Estimates, from a fitted model

Hg2FeO4 sample notes — ML-estimated bulk modulus should be 128 GPa.
terbium(III) telluride sample notes — ML-estimated bulk modulus should be 55 GPa.
Ti₂B₂O₇ sample notes — ML-estimated bulk modulus should be 46.8 GPa.